Machine-learning estimates, not calculations

{"formula": "Im-3m Fe(110) on P4/mmm MnIr(101)", "xc": "ML-r²SCAN+rVV10", "work of separation W_sep [J/m^2]": 4.78}
{"formula": "hexagonal cobalt(0001) with a 1T-PdTe2(0001) overlayer", "xc": "ML-r²SCAN+rVV10", "work of separation W_sep [J/m^2]": 2}
{"formula": "monoclinic cobalt monogermanide (001) with a fcc palladium(111) overlayer", "xc": "ML-r²SCAN+rVV10", "work of separation W_sep [J/m^2]": 3.54}
{"formula": "Fm-3m Ag(111) on R-3c NaNO3(10-11)", "xc": "ML-r²SCAN+rVV10", "remark": "this method failed a lab check: work of separation", "work of separation W_sep [J/m^2]": 0.34}
{"formula": "rhombohedral ZnPtF6(01-12) with an orthorhombic strontium carbonate (100) overlayer", "xc": "ML-r²SCAN+rVV10", "work of separation W_sep [J/m^2]": 0.77}
{"formula": "tetragonal titanium diantimonide (110) with a cubic Mo3Ga(110) overlayer", "xc": "ML-r²SCAN+rVV10", "work of separation W_sep [J/m^2]": 3.6}
{"formula": "cubic niobium-tin(111) with a trigonal Sb2Te(0001) overlayer", "xc": "ML-r²SCAN+rVV10", "work of separation W_sep [J/m^2]": 2.27}
{"formula": "P63/mmc Ta2AlC(0001) on P4/mmm MnPt(001)", "xc": "ML-r²SCAN+rVV10", "work of separation W_sep [J/m^2]": 4.65}
{"formula": "hexagonal Pd2Ge(11-21) with an orthorhombic FeAl3Si2(100) overlayer", "xc": "ML-r²SCAN+rVV10", "work of separation W_sep [J/m^2]": 2.49}
{"formula": "C15 HfMo2(111) with a bcc molybdenum(110) overlayer", "xc": "ML-r²SCAN+rVV10", "work of separation W_sep [J/m^2]": 5.74}
{"formula": "hexagonal hafnium(0001) with a cubic LaPt2(100) overlayer", "xc": "ML-r²SCAN+rVV10", "work of separation W_sep [J/m^2]": 3.82}
{"formula": "I4/mmm TiAl3(112) on Pna21 LiB3O5(210)", "xc": "ML-r²SCAN+rVV10", "remark": "this method failed a lab check: work of separation", "work of separation W_sep [J/m^2]": 0.97}
{"formula": "wurtz-stannite Cu2HgSiSe4(010) with a hexagonal technetium(10-11) overlayer", "xc": "ML-r²SCAN+rVV10", "remark": "this method failed a lab check: work of separation", "work of separation W_sep [J/m^2]": 2.19}
{"formula": "R-3 ZnPtF6(01-12) on Fm-3m MnS(100)", "xc": "ML-r²SCAN+rVV10", "work of separation W_sep [J/m^2]": 0.78}
{"formula": "P63/mmc Ti2AlC(0001) on Fm-3m ThN(100)", "xc": "ML-r²SCAN+rVV10", "work of separation W_sep [J/m^2]": 2.38}
{"formula": "cubic silver oxide (110) with a β-Mn-type Mo3Al2C(110) overlayer", "xc": "ML-r²SCAN+rVV10", "remark": "this method failed a lab check: work of separation", "work of separation W_sep [J/m^2]": 3.97}
{"formula": "Pm-3m TaIr3(110) on Im-3m Fe(110)", "xc": "ML-r²SCAN+rVV10", "work of separation W_sep [J/m^2]": 5.03}
{"formula": "vanadium(110)/Y-terminated aluminium diboride-structured yttrium diboride (11−21)", "xc": "ML-r²SCAN+rVV10", "remark": "this method has passed no lab check, and failed one on pairs that react", "work of separation W_sep [J/m^2]": 2.6}
{"formula": "cubic aluminum arsenide (110) with a cubic rubidium chloride (110) overlayer", "xc": "ML-r²SCAN+rVV10", "work of separation W_sep [J/m^2]": 0.34}
{"formula": "Fm-3m NiSi2(111) on P63/mmc Zr(10-10)", "xc": "ML-r²SCAN+rVV10", "work of separation W_sep [J/m^2]": 3.65}
{"formula": "hexagonal Zr5Al3C(10-10) with a cubic iron(100) overlayer", "xc": "ML-r²SCAN+rVV10", "work of separation W_sep [J/m^2]": 4.14}
{"formula": "D0a TaNi3(001) with an orthorhombic iridium monosilicide (101) overlayer", "xc": "ML-r²SCAN+rVV10", "work of separation W_sep [J/m^2]": 4.15}
{"formula": "orthorhombic yttrium fluoride (010) with a hexagonal titanium(0001) overlayer", "xc": "ML-r²SCAN+rVV10", "remark": "this method failed a lab check: work of separation", "work of separation W_sep [J/m^2]": 0.97}
{"formula": "monoclinic niobium diantimonide (20-1) with an A15 Nb3Au(100) overlayer", "xc": "ML-r²SCAN+rVV10", "work of separation W_sep [J/m^2]": 2.75}